1. non-crystalline Zr-Ti-Te-O (cation ratio Zr:Ti:Te = 65:18:17): ML-r2SCAN+rVV10 (remark: a learned potential made the glass) formation energy per atom -3.16 eV atom⁻¹